Surrogate-model predictions

monoclinic hafnium oxide [P2₁/c, monoclinic], (P_O–Coᵢ) defect complex by estimated HSE06 (remark: shallow levels aren't counted) → E(+1/0) - E_VBM 3.2 eV